Surrogate-model predictions for materials that may not exist (not simulated directly):

We ran ML-r²SCAN on the LaNiAl9 (21-30) surface in P6_3/mmc and found that its work function is 3.99 eV.
We ran ML-HSE on YbCu3H4 in Pnma and found that its estimated band gap Eg is 0.44 eV.
We ran ML-r²SCAN with HSE06 band edges on the F_{Se} defect in kesterite Cu2BeSnSe4 (remark: further charges may be stable) and found that its ε(0/1-) − Ev is 0.53 eV.
We ran ML-r²SCAN+rVV10 on the interface between Sb(0001) and RuSi(110) (remark: this method failed a lab check) and found that its work of separation W_sep is 1.10 J m-2.
When the TaNi2Ga/6H-SiC(000-1) interface is calculated with ML-r²SCAN, the interfacial energy γ is 1.67 J m-2.
We ran ML-r²SCAN+rVV10 on amorphous Ta71Si29 oxide (remark: a learned potential made the glass) and found that its formation energy per atom (E_form) is -3.00 eV per atom.
We ran ML-r²SCAN on the MnCaN2 (01-11) surface in P3m1 and found that its specific surface energy is 0.97 J m-2.
We ran ML-r²SCAN on Sr5HfGa6Fe2 in P-31m and found that its bulk modulus B is 40.9 GPa.
We ran ML-r²SCAN+rVV10 on melt-quenched amorphous 88.3WO3–11.7B2O3 (mol%) (remark: a learned potential made the glass) and found that its material density is 4.93 g/cm³.
When La2Y2TiZnO9 in C2/c is calculated with ML-r²SCAN, the total (electronic + ionic) dielectric constant is 33.2.
When melt-quenched amorphous 82HfO2–18GeO2 (mol%) is calculated with ML-r²SCAN+rVV10 (remark: a learned potential made the glass), the material density is 8.55 g/cm³.
We ran ML-r²SCAN, quasi-harmonic to first order on kesterite Ag2ZnSiSe4 and found that its mean linear thermal expansion coefficient at room temperature from r2SCAN is 7.5 ppm/°C.
We ran ML-HSE06+SOC on In0.3125Ga0.6875As/In0.1875Ga0.8125P0.25Sb0.75 on In0.25Al0.75As(001) (remark: this method failed a lab check) and found that its valence-band offset (In0.3125Ga0.6875As minus In0.1875Ga0.8125P0.25Sb0.75) is -0.74 eV.
We ran ML-r²SCAN on La3Y2Sn3 in P6_3/mcm and found that its bulk modulus B is 54 GPa.
When ZnSb2F12 in C2 is calculated with ML-HSE, the ε∞ is 2.14.
We ran an ML model of a dielectric-dependent hybrid+SOC on the junction between PbTi0.25Hf0.75O3 and SrZrO3, coherently strained to (001)-oriented SrHfO3 (remark: this method failed a lab check) and found that its valence-band offset (PbHf0.75Ti0.25O3 minus SrZrO3) is 1.30 eV.